Provenance: each value below was estimated by a machine-learned model emulating the named method, and none was calculated or measured. Some random noise has been added.

The E_b (energy cost of separating the pair) for neutral defects that ML-estimated HSE assigns to C on Ge's site next to Mo on Ge's site in diamond-cubic Ge (Fd-3m) is 0.6 eV.
The short answer is that the ML-estimated HSE pair binding energy (neutral defects, > 0 is attractive) for boron on a lattice site paired with nitrogen on a lattice site in Ge is 0.3 eV.
Modelling a vacancy with three Sn and one P on neighbouring lattice sites in diamond-cubic Ge (Fd-3m) with ML-estimated HSE, one finds that the overall cluster binding energy (all species neutral, positive when more stable than the fully separated parts) is 3.07 eV.
Within ML-estimated HSE, the binding energy (positive if they attract) (between neutral defects) for Ba on Si's site next to Fe on Si's site in diamond cubic Si (Fd-3m) comes to 1.8 eV.
In this work, the pair binding energy for neutral pair from neutral constituents (energy cost of separating the pair) for a H–Ti defect pair (Hᵢ–Ti_Ge) in Ge at the ML-estimated HSE level is 1.2 eV.
The interstitial binding energy (relative to the existing neutral cluster and a distant neutral interstitial, positive if bound) for a vacancy whose nearest neighbours include one P in diamond cubic Si (Fd-3m) with one Cu atom in an interstitial position attached, according to ML-estimated HSE, is 4.4 eV.
When an iron-on-silicon substitution neighboring an interstitial iron atom (Fe<sub>Si</sub>–Fe<sub>i</sub>) in zinc blende SiGe (F-43m, cubic, an ordered alloy) is treated with ML-estimated HSE, the E<sub>bind</sub> (> 0 is attractive) for neutral pair from neutral constituents is 2.16 eV.
